Surrogate-model predictions for possibly hypothetical materials.

| Crystal | Symmetry | Method | Remark | Result |
|---|---|---|---|---|
| Mg₃Be₄Te₇ | P1̄, triclinic | ML-DFT (r2SCAN) | - | high-frequency dielectric constant 6.08 |
| PdVS₂ | Pmna, orthorhombic | ML-hybrid DFT (HSE06) | - | predicted energy band gap 0.08 eV |
| TaNiC | Pnma, orthorhombic | ML-r2SCAN, quasi-harmonic to first order | - | direction-averaged linear expansion coefficient α_L(300 K) computed with the r2SCAN functional 6.4 ppm/K |
| amorphous germanium-antimony-selenium-sulfur (23 at.% Ge, 6 at.% Sb, 34 at.% Se and 37 at.% S) | - | ML-r2SCAN+D3 | a learned potential made the glass | predicted energy gap excluding band tails 2.03 eV |
| crystalline AgIr on amorphous HfO2 | - | ML-DFT (r2SCAN) | a learned potential made the glass; this method failed a lab check | effective workfunction Φ_eff 4.64 eV |
| amorphous Al₁₄.₁Ba₁₂.₄Sc₁₀Zr₅O₅₈.₅ | - | ML-r2SCAN with HSE06's shift | a learned potential made the glass; this method failed a lab check | predicted E_g (Tauc) 5.33 eV |
| iron-bismuth-tungsten glass (69 at.% Fe, 17 at.% Bi and 14 at.% W) | - | ML-DFT (r2SCAN) | a learned potential made the glass | formation energy per atom 0.33 eV atom⁻¹ |
| Rb₃Ca₂NpS₆ | C2/m, monoclinic | ML-r2SCAN+rVV10 | - | predicted energy band gap 0.82 eV |
| HfNi₂Si₂/ZnO(101̄0) interface | - | ML-r2SCAN with HSE06 band edges | this method failed a lab check | Schottky barrier Φ_n -0.31 eV |
| P6/mmm ZrB2(10-11) on Fd-3m Y2Ti2O7(110) | - | ML-r2SCAN+rVV10 | this method failed a lab check | interfacial work of separation 1.28 J m⁻² |
| amorphous Y54Mg35Sb11 oxide | - | ML-DFT (r2SCAN) | a learned potential made the glass | formation energy per atom -3.14 eV atom⁻¹ |
| amorphous antimony-tellurium (62 at.% Sb and 38 at.% Te) | - | ML-r2SCAN+D3 | a learned potential made the glass | formation energy per atom 0.01 eV atom⁻¹ |